A fitted model's guesses for possibly hypothetical materials

With an ML model of a learned potential, we obtain for amorphous Si73Ti22Al5 oxynitride with 35% N a mass per unit volume of 2.85 g/cm3. With ML-HSE06, we obtain for RaCe3Ti4Mo8O34 in P2, #3 an estimated band gap of 0.88 eV.